Estimates from a network trained on simulations for real and hypothetical materials (not calculations)

bismuth gallium sulfide (Bi9Ga5S21) in P6_3, (10-10) surface by ML-r²SCAN → ionization energy 5.83 eV
C17H17N3OS in P-1 by ML-r2SCAN+rVV10 → effective mass of holes 10.0 m_e
BeO (10-10) [P6_3mc] on Li3NbO4 (110) [I-43m] by ML-r2SCAN+rVV10 (remark: this method failed a lab check) → work of separation 0.98 J/m²
amorphous Sn0.65Al0.35O1.82 by ML-r2SCAN with HSE06's shift (remark: a learned potential made the glass; this method failed a lab check) → predicted Eg (Tauc) 2.77 eV
a-SiO2/(Ge,Sr)Ox/a-HfO2 (Ge:Sr = 75:25 in the interlayer) by ML-r²SCAN (remark: a learned potential made the glass; this method failed a lab check; the HfO2 is largely crystalline) → Vt shift -0.407 V
rubidium lithium tantalum oxide (Rb2LiTaO4) in C222_1, (101) surface by ML-RPBE → DFT-RPBE OH adsorption energy 1.28 eV
RuAl (110)–Y2SiO5 (−111) interface by ML-r2SCAN+rVV10 with HSE06 band edges → Ec − EF at the interface 2.88 eV
intermetallic PtAg in Pm-3m, (110) surface by ML-RPBE → ΔE_O (RPBE) 1.58 eV
amorphous Ti45Zr32La23 oxide by ML-r2SCAN+rVV10 (remark: a learned potential made the glass) → modulus of elasticity 114 GPa
junction between β-(Al0.625Ga0.375)2O3 and β-Ga2O3, strained to β-Ga2O3 (−201) by an ML model of a dielectric-dependent hybrid+SOC (remark: this method failed a lab check) → barrier height for electrons going from β-Al1.25Ga0.75O3 to β-Ga2O3 -1.04 eV
intermetallic Ca2Pd4AgSn3 in P-4m2, (112) surface by ML-r²SCAN → work function φ 3.96 eV
amorphous Ta57Y43 oxynitride with 33% N by ML-r2SCAN+rVV10 (remark: a learned potential made the glass) → formation energy E_f -2.80 eV per atom
intermetallic Ta4RePt2 in I4/mmm by ML-r²SCAN → resistivity ρ at 300 K 27.0 μΩ cm
intermetallic V3Mo2Cr in Cmmm by ML-r²SCAN → plasma frequency 5.36 eV
calcium manganese titanium nitride (CaMnTiN3) in C2/c by ML-r²SCAN (remark: without LO-TO splitting) → highest Γ-point phonon frequency 757 1/cm
LiYAg2Sb2 in P-3m1 by ML-r²SCAN → predicted band-gap energy 0.00 eV
amorphous strontium silicon oxynitride (Sr0.56Si0.44O0.844N0.397) by ML-r²SCAN (remark: a learned potential made the glass) → energy of formation -2.49 eV per atom
NbCr2–β-Ga2O3 (001) interface by ML-r2SCAN with HSE06 band edges (remark: this method failed a lab check) → Ec − EF at the interface 0.15 eV
La2SiP2O2 in Ibam, (001) surface, from the bulk band edges by ML-HSE06 → ionization energy 4.71 eV
P-4m2 AlInP2(100) [zincblende (110)] on R-3m RbErS2(10-14) by ML-r2SCAN+rVV10 (remark: this method failed a lab check) → work of separation 0.71 J/m²
MoSi2N4 monolayer supported on Nb2CS2 by ML-r2SCAN+rVV10 with HSE06 band edges (remark: this method failed a lab check) → Ec − EF at the interface 1.90 eV
La10In2Sb8PdPt in Imm2 by ML-r²SCAN → shear modulus μ 29.8 GPa
vanadium fluoride (VF3) in R-3 by ML-r2SCAN+U → shear modulus μ 30.9 GPa
Na (110)–quartz-type SiO2 (0001) interface by ML-r2SCAN+rVV10 with HSE06 band edges → Ec − EF at the interface 0.83 eV